Properties predicted by machine learning for real and hypothetical materials:

## SrPd₄Cu₂ (Cmc2₁, no. 36)
ML-r²SCAN results
dip reflectivity R_dip: 49.3 %